hexagonal RuSiSr in P-62m, no. 189, neutral missing strontium atom, Sr-rich conditions by ML-r2SCAN meta-GGA -> E<sub>f</sub> (unrelaxed) 2.87 eV